Calculated results with some random noise added

Formula & Symmetry & Case & Functional & Remark & Result \\
\hline
polar orthorhombic HfO2 & - & complex of a Sc atom occupying a Hf site and Zr at a Hf site & approximate HSE06 & - & transition level above valence band (0/-1) 0.84 eV \\
theta-Al2O3 & - & vacant Al site & approximate HSE06 & v_Al(-3) may not be converged & position of the -2/-3 level above the VBM 2.47 eV \\
wurtzite GaN & P63mc & first-neighbour pair formed by B substituting for Ga and C substituting for N & approximate HSE06 & B_Ga–C_N(+4) has rearranged away from the named sites; the host may rearrange around C_N(+3) & defect-pair binding energy for B_Ga(+1) + C_N(+3) → B_Ga–C_N(+4) 1.95 eV \\
4H-SiC & - & missing C atom beside Cl in place of one C atom & approximate HSE06 & - & pair binding energy (Cl_C(+2) + v_C(0) → Cl_C–v_C(+2)) 2.31 eV \\